# Properties predicted by machine learning for known or invented materials (not calculations)

Cu2Ru2O5 in P1; ML-DFT (r2SCAN); electron-phonon resistivity at 300 K 121 micro-ohm cm
Ni7Pt5 in C2/m, monoclinic; ML-DFT (r2SCAN); electron-phonon resistivity at 300 K 7 micro-ohm cm
Co3Al2Si2 in P-4m2, tetragonal; ML-DFT (r2SCAN); electron-phonon resistivity at 300 K 13 micro-ohm cm
AmThN in R3m, rhombohedral; ML-DFT (r2SCAN); electron-phonon resistivity at 300 K 64 micro-ohm cm
Y5InAu3 in P3m1; ML-DFT-PBEsol; electron-phonon resistivity at 300 K 118 micro-ohm cm
Li6Sc3O2 in I4/mmm; ML-DFT (r2SCAN); electron-phonon resistivity at 300 K 27 micro-ohm cm
HoS3 in Cmcm; ML-DFT (r2SCAN); electron-phonon resistivity at 300 K 21 micro-ohm cm
BaAlFe12Co2 in P6_3/mcm, hexagonal; ML-PBEsol + SOC; electron-phonon resistivity at 300 K 31 micro-ohm cm
Ti4BeC2 in Cmcm, orthorhombic; ML-DFT (r2SCAN); electron-phonon resistivity at 300 K 35 micro-ohm cm
Fe3Au2 in P4/mbm; ML-PBEsol + SOC; electron-phonon resistivity at 300 K 10 micro-ohm cm
Ba2AlZn4Fe2Si3Ge2 in P-4m2; ML-DFT (r2SCAN); electron-phonon resistivity at 300 K 48 micro-ohm cm
ScMg3 in P6_3/mmc, hexagonal; ML-DFT (r2SCAN); electron-phonon resistivity at 300 K 18 micro-ohm cm